These calculated values have been blurred a little, so none is exact

rutile TiO2, complex of a gallium atom occupying a titanium site and niobium on the titanium site by approximate HSE06 (remark: sensitive to the host's soft mode) → location of ε(0/-1) above the valence band edge 3.29 eV
alpha-Al2O3, C at an Al site next to substitutional Ti on the Al sublattice by approximate HSE06 (remark: C_Al–Ti_Al(0) has rearranged away from the named sites; C_Al–Ti_Al(-1) has rearranged away from the named sites) → ε(0/-1) − E_V 5.41 eV
low quartz (SiO2), substitutional Al on the Si sublattice next to an extra, interstitial F atom by approximate HSE06 (remark: Al_Si–F_i(0) can rearrange into a lower defect; Al_Si–F_i can rearrange into a lower defect) → 0/-1 charge-state transition energy above the VBM 2.57 eV
quartz-type GeO2, N-on-O substitution as a nearest neighbour of N at a site normally held by O by approximate HSE06 → ε(0/-2) − E_V 4.32 eV
diamond cubic Si, Se replacing a Si atom paired with an extra, interstitial Cl atom by approximate HSE06 → E(+1/0) − E_VBM 1.18 eV
α-GaN, C on N's site next to Ge on Ga's site by approximate HSE06 → E(+1/0) − E_VBM -0.07 eV
Hf0.5Zr0.5O2 in hafnia's polar orthorhombic form, with Hf and Zr in alternate (001) planes, nearest-neighbor pair of W substituting for Hf and a La_Hf substitution by approximate HSE06 → -1/-2 level, VBM-referenced 5.06 eV
monoclinic HfO2, complex of Al in place of one Hf atom and an O vacancy by approximate HSE06 → 0/-1 level relative to the VBM 5.3 eV
fluorite CaF2, vacancy of F next to a vacancy of F by approximate HSE06 → transition level above valence band (0/-1) 8.39 eV
4H-SiC, Cl in place of one C atom by approximate HSE06 → ε(+3/+2) above the valence band maximum 1.98 eV
wurtzite AlN, one S atom in place of a host N atom paired with an empty N lattice site at nearest-neighbour distance by approximate HSE06 (remark: S_N–v_N(+4) may not be converged) → thermodynamic +4/+3 level above the valence band 0.37 eV
C (Fd-3m), substitutional Be on the C site as a nearest neighbour of the C vacancy by approximate HSE06 (remark: Be_C–v_C(-3) may not be converged) → location of ε(-2/-3) above the valence band edge 4.71 eV
monoclinic ZrO2 (P21/c), complex of Si on the Zr site and Ti in place of one Zr atom by approximate HSE06 (remark: the host may rearrange around Si_Zr–Ti_Zr(+2)) → +2/+1 thermodynamic level (from VBM) 0.52 eV
zircon, ZrSiO4, Y on Zr's site next to interstitial H by approximate HSE06 → transition level above valence band (0/-2) 4.98 eV
tetragonal SrTiO3, 1NN complex of one Sc atom in place of a host Ti atom with the Al_Ti substitutional defect by approximate HSE06 (remark: sensitive to the host's soft mode; the perfect host can distort, which the reference lacks; the host may rearrange around Al_Ti–Sc_Ti(0)) → location of ε(0/-2) above the valence band edge 0.56 eV
cubic Y2O3 (Ia-3), Zr substituting for Y and the Si-on-Y substitution side by side by approximate HSE06 → 0/-1 level relative to the VBM 5.33 eV